Surrogate-model predictions

Q: What does ML-predicted HSE06 hybrid DFT give for Bi on C's site next to Sb on C's site in 4H-SiC (space group P63mc) (remark: shallow levels aren't counted)?
A: The (+2/0) charge transition level above the VBM is 2.19 eV.

Q: What does surrogate HSE06 hybrid DFT give for the Naᵢ-N(O) associate in alpha-Al₂O₃?
A: The pairing energy (> 0 is attractive) for N(O)[+3] + Naᵢ[+1] -> (N(O)-Naᵢ)[+4] is -0.94 eV.

Task: estimate the estimated HSE06 hybrid DFT result for a vacancy of N next to a vacancy of N in wurtzite GaN (space group P63mc).
Answer: pairing energy (> 0 is attractive) for neutral defects 1.07 eV

Task: estimate the estimated r2SCAN meta-GGA result for interstitial Si (Siᵢ) diffusion in tetragonal ZrO₂ (space group P4₂/nmc) (neutral).
Answer: migration barrier 1.32 eV

Q: What does estimated HSE06 hybrid DFT give for Zr on Hf's site next to interstitial vanadium (V, which isn't a vacancy) in HfO2 (space group Pca21)?
A: The pairing energy (> 0 is attractive) for Zr(Hf)[0] + vanadiumᵢ[−1] -> (Zr(Hf)-vanadiumᵢ)[−1] is 0.18 eV.

Task: estimate the surrogate HSE06 hybrid DFT result for Ge on Al's site next to In on Al's site in wurtzite AlN (space group P63mc) (remark: shallow levels aren't counted).
Answer: (+1/−1) charge transition level above the VBM 4.68 eV

Task: estimate the surrogate HSE06 hybrid DFT result for the Zr(Ga)-Si(As) associate in GaAs (gallium arsenide).
Answer: pairing energy (> 0 is attractive) for Si(As)[−1] + Zr(Ga)[+1] -> (Si(As)-Zr(Ga))[0] 0.4 eV

Q: What does ML-predicted HSE06 hybrid DFT give for the Naᵢ-Se(Si) associate in Si (remark: shallow levels aren't counted)?
A: The (+1/0) charge transition level above the VBM is 1.06 eV.